# Surrogate-model predictions for possibly hypothetical materials

ML-r2SCAN+rVV10 gives amorphous Ge17Se65Te18 (remark: a learned potential made the glass) a Young's modulus of 14.5 GPa.